Machine-learned estimates follow: all values approximate what the named method would give, and none is a calculation or measurement. Some random noise has been added.

The estimated HSE06 E$_{b}$ (positive = bound) for neutral pair from neutral constituents for a complex of interstitial Nb and a substitutional Re impurity at the Hf site in m-HfO$_{2}$ is 5.1 eV.
Checked the estimated HSE06 pair binding energy (neutral defects, positive = bound) for C on Hf's site next to interstitial S in HfSiO4 (I41/amd) and got 3.6 eV.
Within the estimated HSE06 approximation, the complex binding energy (neutral defects, positive means attraction) for a Sb dopant on an O site adjacent to a vanadium dopant on a Sc site in cubic scandia (Ia-3) takes the value 3.7 eV.
Next is a Si–Sc defect pair (Si_{Ge}–Sc_{i}) in α-quartz GeO2, where estimated HSE06 puts the binding energy (positive if they attract) (between neutral defects) at 0.6 eV.
If estimated HSE06 is used for a vanadium-on-Ga substitution neighboring the W interstitial in gallium monoarsenide (GaAs), the resulting binding energy (positive if they attract) (between neutral defects) is 1.49 eV.
For the binding energy of the complex (neutral defects, energy cost of separating the pair) of the S<sub>Se</sub>-Zn<sub>W</sub> associate in 2H-tungsten(IV) selenide, estimated HSE06 yields about 0.3 eV.
This section concerns substitutional cobalt on the Te site in the first coordination shell of a single chromium atom replacing Te in 1L MoTe$_2$, whose pair binding strength (energy by which the neutral pair lies below its separate neutral constituents) in estimated HSE06 is 0.56 eV.
Turning to interstitial vanadium paired with oxygen at the fluorine position in cubic CaF2, the estimated HSE06 pairing energy (neutral pair from neutral constituents, positive if bound) amounts to about 6.58 eV.
Method: estimated HSE06; property: E_b (neutral defects, positive if bound); structure: a pair made of a Sb-for-O substitution and the Hf interstitial in cuprite (Cu2O); value: about 1.03 eV.
For the Pt–Br complex (Pt_W–Br_Se) in 2H-WSe2 (P63/mmc, hexagonal), the binding energy (positive if they attract) (between neutral defects) expected from estimated HSE06 is about 2.2 eV.
Density functional theory with estimated HSE06 puts the binding energy E_b (neutral pair from neutral constituents, positive = bound) for P at the In position adjacent to Se at the As position in CuAu-type InGaAs2 (atomically ordered alloy) at 0.4 eV.
